Surrogate-model predictions for possibly hypothetical materials (not simulated directly):

[ML-r2SCAN meta-GGA] Ga3O3(AsO4) (R3): hole effective mass m_h* = 7.5 m_0
[ML-r²SCAN+U] Tm4V3FeO16 (I41/a): hole effective mass m_h* = 5.9 m_0
[ML-HSE06 with spin-orbit coupling where it matters, averaged at 300 K, over all directions] AlTlSe3 (I222): ⟨m_h*⟩ (HSE06) = 0.90 m_0
[ML-r²SCAN+rVV10] LiMgGaCl6 (P42nm): hole effective mass m_h* = 2.18 m_0
[ML-r2SCAN meta-GGA] K4(O2)F2 (Cmmm): hole effective mass m_h* = 5.9 m_0
[ML-r²SCAN+rVV10] Pu4V3CuTe2Au2O21 (P-1): hole effective mass m_h* = 13.3 m_0
[ML-r²SCAN+U] Ca2Cr3O8 (P-1): hole effective mass m_h* = 3.6 m_0
[ML-r²SCAN+rVV10] Ba3SnS5 (I4/mcm): hole effective mass m_h* = 0.96 m_0
[ML-r2SCAN meta-GGA] Ca6Mg7F26 (Immm): hole effective mass m_h* = 12.9 m_0
[ML-r2SCAN meta-GGA] Cs3VMo3O13·2H2O (C2/m): hole effective mass m_h* = 18.0 m_0
[ML-r2SCAN meta-GGA] La2CuAlS5 (Cmc21): hole effective mass m_h* = 1.06 m_0
[ML-r2SCAN meta-GGA] K3ScAl2Si3 (Cm): hole effective mass m_h* = 1.02 m_0